Estimated by a model fitted to DFT

{"formula": "β-Si3N4", "case": "nearest-neighbour pair of one K atom in place of a host Si atom and one Li atom in place of a host Si atom", "xc": "ML-HSE06", "pair binding energy at total charge -2 [eV]": 2.4}
{"formula": "monoclinic HfO2", "case": "nearest-neighbor pair of Ti substituting for Hf and a B atom occupying a Hf site", "xc": "ML-predicted HSE06", "binding energy (positive if they attract) (B_Hf(0) + Ti_Hf(0) → B_Hf–Ti_Hf(0)) [eV]": 0.32}
{"formula": "cubic Sc2O3", "case": "nearest-neighbor pair of a Ti_Sc substitution and a Ca_Sc substitution", "xc": "estimated HSE06", "fixed-charge binding energy (q = +1) [eV]": 0.23}
{"formula": "β-Ga2O3", "case": "As occupying one Ga site and Sr on the Ga sublattice on neighbouring sites", "xc": "ML-predicted HSE06", "binding energy (positive if they attract) (As_Ga(0) + Sr_Ga(-1) → As_Ga–Sr_Ga(-1)) [eV]": 0.25}
{"formula": "rutile SnO2", "sg": "P42/mnm", "case": "Mg_Sn-P_Sn pair", "xc": "ML-HSE06", "binding energy (positive if they attract) (Mg_Sn(0) + P_Sn(+1) → Mg_Sn–P_Sn(+1)) [eV]": 0.97}
{"formula": "diamond", "case": "C_i interstitial next to a F_i interstitial", "xc": "ML-HSE06", "energy released by the reaction C_i(+1) + F_i(-1) + h⁺ → C_i–F_i(+1) [eV]": 3.06}
{"formula": "orthorhombic Si2N2O", "case": "Te_O substitutional defect paired with a single O vacancy at nearest-neighbour distance", "xc": "surrogate HSE06", "binding energy (attraction positive) for Te_O(+1) + v_O(0) → Te_O–v_O(+1) [eV]": 0.94}
{"formula": "wurtzite AlN", "case": "As on N's site next to Fe on Al's site", "xc": "ML-estimated HSE06", "complex binding energy for total charge +1 [eV]": 1.16}
{"formula": "bixbyite Y2O3", "case": "nearest-neighbor pair of a Na atom at an interstitial site and Si in place of one Y atom", "xc": "estimated HSE06", "association energy for Si_Y(-1) + Na_i(+1) → Si_Y–Na_i(0) [eV]": 0.92}
{"formula": "anatase (TiO2)", "case": "As on Ti's site next to Si on O's site", "xc": "ML-HSE06", "binding energy (positive if they attract) (Fermi level at mid-gap) [eV]": 0.23}
{"formula": "wurtzite ZnO", "case": "nearest-neighbor pair of Hf in place of one Zn atom and Cd on the Zn site", "xc": "ML-HSE06", "neutral binding energy [eV]": 0.12}
{"formula": "SiGe, ordered as zinc blende (the real alloy is random)", "case": "Ga_Si-O_Si pair", "xc": "estimated HSE06", "pair binding energy for a Fermi level at the conduction band's bottom [eV]": 0.05}
{"formula": "α-quartz SiO2", "case": "B on Si's site next to interstitial Cu", "xc": "ML-estimated HSE06", "binding energy in the neutral charge state [eV]": 6.24}
{"formula": "zinc-blende GaAs", "case": "hafnium at a gallium site paired with sulfur replacing an arsenic atom", "xc": "ML-predicted HSE06", "binding energy (attraction positive) for Hf_Ga(+1) + S_As(+1) → Hf_Ga–S_As(+2) [eV]": -0.32}
{"formula": "zinc-blende ZnTe", "case": "complex of an In atom occupying a Zn site and an extra, interstitial F atom", "xc": "ML-predicted HSE06", "binding energy (positive if they attract) (Fermi level at the valence band's top) [eV]": 0.11}
{"formula": "hexagonal GaN", "case": "nearest-neighbor pair of Y replacing a Ga atom and Fe at a Ga site", "xc": "surrogate HSE06", "E_B (neutral) [eV]": 0.07}
{"formula": "zinc-blende CdTe", "sg": "F-43m", "case": "nearest-neighbour configuration of the Si-on-Cd substitution and Ga occupying one Cd site", "xc": "ML-HSE06", "binding energy with the Fermi level at the valence band's top [eV]": -0.39}
{"formula": "HfZrO4", "sg": "Pc", "case": "La_Hf-Na_Zr complex, an ordered alloy", "xc": "ML-estimated HSE06", "binding energy for La_Hf(0) + Na_Zr(0) → La_Hf–Na_Zr(0) [eV]": 0.92}
{"formula": "4H-SiC", "case": "first-neighbour pair formed by Ti on the Si sublattice and substitutional Sn on the C site", "xc": "ML-predicted HSE06", "complex binding energy for total charge 0 [eV]": 0.57}
{"formula": "bixbyite In2O3", "sg": "Ia-3", "case": "Si on the In sublattice immediately neighbouring P on the In sublattice", "xc": "ML-predicted HSE06", "equilibrium binding energy at the host's own trapped hole's level [eV]": 0.5}
{"formula": "cubic BN", "case": "lanthanum in place of one boron atom paired with a F_i interstitial", "xc": "surrogate HSE06", "binding energy when E_F lies at mid-gap [eV]": 1.12}
{"formula": "CuAu-type InGaAs2", "case": "complex of the N-on-As substitution and substitutional C on the Ga site at nearest-neighbour separation, an ordered alloy", "xc": "surrogate HSE06", "binding energy (positive if they attract) (between neutral defects) [eV]": 0.06}
{"formula": "InGaZnO4", "sg": "P2/m", "case": "nearest-neighbor pair of sodium substituting for gallium and nitrogen at an oxygen site, an ordered alloy", "xc": "surrogate HSE06", "fixed-charge binding energy (q = +3) [eV]": 3.57}
{"formula": "B1 MgO", "case": "Ca-on-Mg substitution paired with C at a site normally held by O at nearest-neighbour distance", "xc": "estimated HSE06", "binding energy (positive if they attract) (C_O(-1) + Ca_Mg(0) → C_O–Ca_Mg(-1)) [eV]": 0.14}
{"formula": "bulk 2H-MoS2", "case": "In in place of one Mo atom next to a Nb_Mo substitution", "xc": "surrogate HSE06", "binding energy (attraction positive) for In_Mo(-1) + Nb_Mo(-1) + h⁺ → In_Mo–Nb_Mo(-1) [eV]": -0.15}
{"formula": "rutile GeO2", "case": "substitutional Hf on the Ge sublattice paired with substitutional Se on the O sublattice", "xc": "estimated HSE06", "binding energy (positive if they attract) (Hf_Ge(0) + Se_O(+2) → Hf_Ge–Se_O(+2)) [eV]": 0.15}
{"formula": "2H-WSe2", "case": "Cd on W's site next to P on W's site", "xc": "ML-predicted HSE06", "binding energy of the complex formed via Cd_W(0) + P_W(+1) → Cd_W–P_W(+1) [eV]": 0.6}
{"formula": "alpha-SnO", "sg": "P4/nmm", "case": "complex of a C_O substitution and a vacant oxygen site", "xc": "ML-estimated HSE06", "neutral binding energy [eV]": 0.55}
{"formula": "A-La2O3", "case": "Mo replacing a La atom beside Mn in place of one La atom", "xc": "surrogate HSE06", "binding energy (attraction positive) for Mn_La(-3) + Mo_La(-2) → Mn_La–Mo_La(-5) [eV]": -0.08}
{"formula": "monoclinic ZrO2", "case": "Ca on Zr's site next to interstitial O", "xc": "surrogate HSE06", "association energy for Ca_Zr(0) + O_i(0) → Ca_Zr–O_i(0) [eV]": 1.4}
{"formula": "zinc-blende InP", "case": "nearest-neighbor pair of a N_i interstitial and tellurium on the phosphorus site", "xc": "estimated HSE06", "binding energy with the Fermi level at the conduction band's bottom [eV]": 0.48}
{"formula": "silicon", "case": "P on Si's site next to Pd on Si's site", "xc": "estimated HSE06", "binding energy, neutral complex from neutral partners [eV]": 1.14}